Estimates, from a fitted model

ML-estimated high-frequency dielectric constant:
Cs0.7Li0.3Cl (Fm-3m): 2.5
Mg0.98Co0.02O (Fm-3m): 2.9
Ho4N4S3W: 6.9
Cu3O8Ta2: 4.6
TbFeS3: 10
In1.6Al0.4FeO4: 4.0
AgCe3S7Si: 5.8
O3PrSm: 4.4
As2GeSe6: 8
F5K2La: 2.1
Ba3CaO12Ti4: 5.3
Ba3O7Ti2: 4.4
Hf0.99SiSn0.01O4: 3.6
LaO4Sb: 3.8
Cl3N6Sc2Si: 3.6
Cl3Tl: 3.6
AgAuI4: 10
Si0.96Ge0.04 (Fd-3m): 12
CuF2O2Sr2: 4.0
IrI4: 7.2
Cr2MgSe4 (Fd-3m): 7.3
ClH5O14Sb4Sn2: 3.5
BaSiP2O8: 2.8
Br3Lu: 3.4
KO5SiTa: 3.3
InMg2N4Sb: 5.0
O4SV: 3.5
Cu2CdMn0.41Ge0.59S4: 6.8
BeCo3Cr12S28Zn6: 8
Ga3Ho2P5: 11
AlS: 5.9
S0.98Bi0.02O3: 2.5